Surrogate-model predictions

monoclinic ordered Hf<sub>0.5</sub>Zr<sub>0.5</sub>O<sub>2</sub> in Pc, No. 7, pair made of an indium-on-hafnium substitution and a lutetium-on-zirconium substitution (In<sub>Hf</sub>–Lu<sub>Zr</sub>), compositionally ordered alloy; ML-estimated HSE06 (remark: shallow levels aren't counted); (0/-2) charge transition level above the VBM: 1.09 eV
4H-silicon carbide, pair made of an arsenic-on-silicon substitution and a palladium-on-carbon substitution (As<sub>Si</sub>–Pd<sub>C</sub>); estimated HSE06 (remark: shallow levels aren't counted); (+2/+1) charge transition level above the VBM: 0.63 eV
molybdenite (molybdenum disulphide) in P6<sub>3</sub>/mmc, No. 194, pair made of a boron-on-molybdenum substitution and a tin-on-molybdenum substitution (B<sub>Mo</sub>–Sn<sub>Mo</sub>); ML-HSE06 (remark: shallow levels aren't counted); (0/-1) charge transition level above the VBM: 0.14 eV
2H-tungsten diselenide in P6<sub>3</sub>/mmc, No. 194, pair made of a magnesium-on-tungsten substitution and a sulfur-on-selenium substitution (Mg<sub>W</sub>–S<sub>Se</sub>); ML-predicted HSE06 (remark: shallow levels aren't counted); (-1/-2) charge transition level above the VBM: 0.73 eV
bixbyite scandia, pair made of a carbon-on-scandium substitution and a germanium-on-scandium substitution (C<sub>Sc</sub>–Ge<sub>Sc</sub>); surrogate HSE06 (remark: shallow levels aren't counted); (-2/-4) charge transition level above the VBM: 4.95 eV
HfO2 in Pca21, Na on Hf's site next to a vacancy of O; surrogate HSE06 (remark: shallow levels aren't counted); (-3/-5) charge transition level above the VBM: 5.77 eV
zinc-blende ZnSe, pair made of a beryllium-on-zinc substitution and a carbon-on-zinc substitution (Be<sub>Zn</sub>–C<sub>Zn</sub>); ML-HSE06 (remark: shallow levels aren't counted); (0/-2) charge transition level above the VBM: 2.22 eV
monoclinic zirconium dioxide, pair made of a vacant oxygen site and interstitial lithium (Va<sub>O</sub>–Li<sub>i</sub>); ML-estimated HSE06 (remark: shallow levels aren't counted); (+1/0) charge transition level above the VBM: 4.57 eV
cubic gallium(III) arsenide, pair made of a fluorine-on-arsenic substitution and a sodium-on-gallium substitution (F<sub>As</sub>–Na<sub>Ga</sub>); ML-predicted HSE06 (remark: shallow levels aren't counted); (0/-2) charge transition level above the VBM: 1.22 eV
alpha-Al2O3 in R-3c, Ca on Al's site next to interstitial F; ML-predicted HSE06 (remark: shallow levels aren't counted); (+2/+1) charge transition level above the VBM: 0.26 eV
wurtzite GaN in P63mc, vacancy of N next to interstitial Ga; ML-predicted HSE06 (remark: shallow levels aren't counted); (+1/0) charge transition level above the VBM: 2.59 eV
wurtzite AlN in P63mc, As on N's site next to Si on Al's site; ML-predicted HSE06 (remark: shallow levels aren't counted); (+2/+1) charge transition level above the VBM: 0.59 eV
wurtzite beryllia in P6<sub>3</sub>mc, No. 186, pair made of a sodium-on-beryllium substitution and interstitial chlorine (Na<sub>Be</sub>–Cl<sub>i</sub>); ML-predicted HSE06 (remark: shallow levels aren't counted); (-2/-4) charge transition level above the VBM: 9.45 eV
beta-gallium(III) oxide in C2/m, No. 12, pair made of a carbon-on-oxygen substitution and a molybdenum-on-gallium substitution (C<sub>O</sub>–Mo<sub>Ga</sub>); ML-predicted HSE06 (remark: shallow levels aren't counted); (+2/+1) charge transition level above the VBM: 2.09 eV
monoclinic IGZO in P2/m, No. 10, pair made of an arsenic-on-oxygen substitution and a hafnium-on-indium substitution (As<sub>O</sub>–Hf<sub>In</sub>), compositionally ordered alloy; ML-estimated HSE06 (remark: shallow levels aren't counted); (+1/0) charge transition level above the VBM: 1.78 eV
cubic diamond (carbon), pair made of substitutional selenium and interstitial chlorine (Se<sub>C</sub>–Cl<sub>i</sub>); surrogate HSE06 (remark: shallow levels aren't counted); (0/-1) charge transition level above the VBM: 4.55 eV
diamond cubic silicon in Fd-3m, No. 227, pair made of interstitial chlorine and interstitial chromium (Cl<sub>i</sub>–Cr<sub>i</sub>); ML-predicted HSE06 (remark: shallow levels aren't counted); (+2/+1) charge transition level above the VBM: 0.28 eV
β-silicon nitride, pair made of a carbon-on-silicon substitution and a phosphorus-on-nitrogen substitution (C<sub>Si</sub>–P<sub>N</sub>); ML-estimated HSE06 (remark: shallow levels aren't counted); (-1/-2) charge transition level above the VBM: 4.11 eV
CuAu-I ordered InGaAs2 in P-4m2, Be on In's site next to Fe on In's site, an ordered alloy; ML-estimated HSE06 (remark: shallow levels aren't counted); (0/-1) charge transition level above the VBM: 0.1 eV
tungstenite (tungsten disulphide) in P6<sub>3</sub>/mmc, No. 194, pair made of an iron-on-tungsten substitution and interstitial chlorine (Fe<sub>W</sub>–Cl<sub>i</sub>); ML-predicted HSE06 (remark: shallow levels aren't counted); (+1/-1) charge transition level above the VBM: 0.39 eV
germanium-I, pair made of substitutional tungsten and interstitial iron (W<sub>Ge</sub>–Fe<sub>i</sub>); ML-HSE06 (remark: shallow levels aren't counted); (+2/+1) charge transition level above the VBM: 0.29 eV
cubic Y2O3 in Ia-3, Ni on Y's site next to Si on Y's site; ML-estimated HSE06 (remark: shallow levels aren't counted); (-3/-4) charge transition level above the VBM: 5.32 eV
anatase titania, pair made of a strontium-on-titanium substitution and interstitial copper (Sr<sub>Ti</sub>–Cu<sub>i</sub>); surrogate HSE06 (remark: shallow levels aren't counted); (+2/0) charge transition level above the VBM: 1.16 eV
h-boron nitride, pair made of interstitial manganese and interstitial nickel (Mn<sub>i</sub>–Ni<sub>i</sub>); ML-estimated HSE06 (remark: shallow levels aren't counted); (+1/0) charge transition level above the VBM: 3.37 eV